Within ML-r²SCAN, LaPdZr5 (P4/mmm) is found to have a reflectivity (633 nm) of 62.6 %.

YIn4Pt4Rh2 (Cm) was studied in ML-r²SCAN, where its reflectivity (633 nm) equals 57.2 %.

Within ML-r2SCAN+rVV10, Zr6As2S (C2/m) is found to have a reflectivity (633 nm) of 53.7 %.

Within ML-r²SCAN, Cu2YPt4Ga3 (P-4m2) is found to have a reflectivity (633 nm) of 58.8 %.